Estimated by a model fitted to DFT

Compound & Space group & System & Method & Migration barrier [eV] \\
\hline
SiC & P63mc & Li on the C site paired with a C vacancy in charge state -1, 4H & estimated r2SCAN & 3.82 \\